Estimated by a model fitted to DFT

| Compound | Space group | System | Theory | Remark | Result |
|---|---|---|---|---|---|
| monoclinic hafnium oxide | - | W replacing Hf paired with Ta replacing Hf (W_Hf–Ta_Hf) | ML-estimated HSE | shallow levels aren't counted | transition level ε(-2/-3) measured from the VBM 5.52 eV |
| wurtzite aluminum nitride | - | Nb replacing Al paired with Ge replacing Al (Nb_Al–Ge_Al) | ML-estimated HSE | - | E_bind ((Ge_Al-Nb_Al)^+1 formed from Ge_Al^+1 + Nb_Al^0, positive means attraction) 0.13 eV |
| rutile tin dioxide | P4_2/mnm, #136 | H interstitial defect paired with Cu replacing Sn (H_i–Cu_Sn) | estimated HSE | - | E_bind ((Cu_Sn-H_i)^-1 formed from Cu_Sn^-2 + H_i^+1, positive means attraction) 1.71 eV |
| AlAs | F-43m | Zr migration by the interstitial mechanism, zinc-blende, charge +4 | surrogate r²SCAN | - | migration barrier 2.13 eV |
| diamond cubic Si | Fd-3m | interstitial Co next to interstitial H | surrogate HSE | - | E_bind ((Co_i-H_i)^0 formed from Co_i^+1 + H_i^-1, positive means attraction) 1.27 eV |
| ordered zinc blende InGaAs2 | - | Cr_i diffusion, q=+2 | estimated r²SCAN | - | migration barrier 0.61 eV |
| garnet YAG | - | Ge_i diffusion, q=+2 | estimated HSE | - | migration barrier 0.83 eV |
| molybdenite (molybdenum disulfide) | P6_3/mmc, #194 | missing Mo atom paired with Sc replacing Mo (v_Mo–Sc_Mo) | estimated HSE | - | E_bind (E_F at the CBM, positive means attraction) -0.23 eV |
| zinc blende cadmium telluride | - | Mn_i diffusion, q=+2 | ML-HSE | - | migration barrier 0.59 eV |
| 3C-SiC | F-43m | Pd on Si's site next to Te on C's site | estimated HSE | - | E_bind ((Pd_Si-Te_C)^0 formed from Pd_Si^-2 + Te_C^+2, positive means attraction) 2.5 eV |
| wurtzite gallium nitride | - | Cr interstitial defect paired with Li replacing Ga (Cr_i–Li_Ga) | ML-predicted HSE | - | E_bind (E_F at the VBM, positive means attraction) 3.02 eV |
| cubic gallium arsenide | - | O replacing As paired with Al replacing Ga (O_As–Al_Ga) | ML-HSE | - | E_bind (neutral defects, positive means attraction) 0.45 eV |
| IGZO | P2/m, #10 | F replacing O paired with Ba replacing Zn (F_O–Ba_Zn), ordered mixed crystal | surrogate HSE | - | E_bind (E_F at midgap, positive means attraction) 0.41 eV |
| zinc blende indium phosphide | - | vacancy-assisted diffusion of substitutional Te on P sites, q=+2 | surrogate HSE | - | migration barrier 2.62 eV |
| ZnSe | F-43m | Ta migration by the interstitial mechanism, zinc-blende, charge +3 | estimated r²SCAN | - | migration barrier 1.33 eV |
| monoclinic gallium oxide | - | N replacing O paired with Mo replacing Ga (N_O–Mo_Ga) | estimated HSE | - | E_bind ((Mo_Ga-N_O)^+4 formed from Mo_Ga^+3 + N_O^+1, positive means attraction) -0.82 eV |
| bixbyite yttrium oxide | - | Ni interstitial defect paired with B replacing Y (Ni_i–B_Y) | estimated HSE | - | E_bind (E_F at midgap, positive means attraction) 1.15 eV |
| θ-alumina | - | S replacing O paired with Mn replacing Al (S_O–Mn_Al) | ML-HSE | - | E_bind ((Mn_Al-S_O)^+1 formed from Mn_Al^+1 + S_O^0, positive means attraction) 0.8 eV |
| β-silicon nitride | P6_3/m, #176 | Sr replacing Si paired with a Si-on-N antisite defect (Sr_Si–Si_N) | ML-estimated HSE | shallow levels aren't counted | transition level ε(+2/+1) measured down from the CBM 4.41 eV |
| fluorite-type calcium fluoride | - | Cr_i diffusion, q=+1 | surrogate r²SCAN | - | migration barrier 1.82 eV |
| HZO | Pc, #7 | Y replacing Hf paired with Cu replacing Zr (Y_Hf–Cu_Zr), ordered mixed crystal | surrogate HSE | - | E_bind ((Cu_Zr-Y_Hf)^-4 formed from Cu_Zr^-3 + Y_Hf^-1, positive means attraction) -0.24 eV |
| hexagonal boron nitride | - | Se_i diffusion, q=0 | ML-r²SCAN | - | migration barrier 0.14 eV |
| orthorhombic disilicon dinitride oxide | - | Cr_i diffusion, q=+3 | ML-predicted HSE | - | migration barrier 0.69 eV |
| diamond-cubic germanium | - | Cr interstitial defect paired with substitutional Ga (Cr_i–Ga_Ge) | ML-HSE | shallow levels aren't counted | transition level ε(+1/0) measured from the VBM 0.41 eV |
| 3C-gallium phosphide | - | Ti replacing Ga paired with Ca replacing Ga (Ti_Ga–Ca_Ga) | ML-estimated HSE | shallow levels aren't counted | transition level ε(0/-1) measured from the VBM 1.41 eV |
| 2H-tungsten disulfide | - | Ta replacing W paired with Al replacing W (Ta_W–Al_W) | ML-predicted HSE | - | E_bind ((Al_W-Ta_W)^-1 formed from Al_W^-1 + Ta_W^-1 + h⁺, positive means attraction) -0.21 eV |
| Sc2O3 | Ia-3 | Pt migration by the interstitial mechanism, bixbyite, charge 0 | ML-estimated HSE | - | migration barrier 1.49 eV |
| rutile (titanium dioxide) | - | Mn interstitial defect paired with C replacing O (Mn_i–C_O) | surrogate HSE | shallow levels aren't counted | transition level ε(+3/+1) measured from the VBM 2.5 eV |
| cubic diamond (carbon) | - | H interstitial defect paired with substitutional F (H_i–F_C) | ML-estimated HSE | shallow levels aren't counted | transition level ε(0/-1) measured from the VBM 3.79 eV |
| hafnon (hafnium silicate) | - | missing Hf atom paired with Ge replacing Si (v_Hf–Ge_Si) | estimated HSE | shallow levels aren't counted | transition level ε(+1/0) measured from the VBM 1.09 eV |
| zinc blende ZnS | - | Sn_i diffusion, q=+1 | ML-HSE | - | migration barrier 0.92 eV |
| wurtzite beryllium oxide | - | Br_i diffusion, q=+1 | estimated HSE | - | migration barrier 1.97 eV |